{"formula": "LaPt2(100) [Fd-3m] grown on LiZn(111) [Fd-3m]", "xc": "ML-r2SCAN+rVV10", "remark": "this method failed a lab check", "separation work [J/m^2]": 2.17}